According to ML-r2SCAN+rVV10 with HSE06 band edges, the cubic ScPt (110)/rhombohedral YF<sub>3</sub> (10-11) contact (remark: this method failed a lab check) has a Schottky barrier Φ<sub>n</sub> of 2.35 eV.